| compound | symmetry | case | method | remark | result |
|---|---|---|---|---|---|
| CdInSbTe | R3m | missing Te atom (v_Te) | ML-r²SCAN+rVV10 with HSE06 band edges | further charges may be stable | (1+/0) charge transition level above the VBM 0.4 eV |
| V12ZnGa3 | Pmmm | (001) surface plane | ML-r2SCAN meta-GGA | - | work function Φ 4.1 eV |
| Ba8PbGe2O14 | C2 | (001) surface plane, from the bulk band edges | ML-r2SCAN meta-GGA | - | ionization potential (IP) 3.5 eV |
| LiLuP4O12 | C2/c | - | ML-r2SCAN meta-GGA | - | electron effective mass 0.5 m_0 |
| AgBSeS | Cc | - | ML-HSE06 hybrid DFT | - | electronic part of the relative permittivity (ε_el) 7.0 |
| Mn2RuRh4Sb | I4/mmm | (101) surface plane | ML-r2SCAN meta-GGA | - | E_surf 2.0 J/m² |
| RbPH2 | C2/c | (100) surface plane | ML-r²SCAN+rVV10 | - | ionization potential (IP) 3.8 eV |
| RaCa7W8O32 | P-4 | O-site N (N_O) | ML-HSE06 hybrid DFT | further charges may be stable | (1+/0) charge transition level above the VBM 1.9 eV |